1. a-HfSiO₄/Re₃Pb interface: ML-r²SCAN (remark: a learned potential made the glass; this method failed a lab check) effective work function 4.55 eV
2. a-SiO₂/crystalline V₃TiN₄ interface: ML-r²SCAN (remark: a learned potential made the glass; this method failed a lab check) effective work function 3.85 eV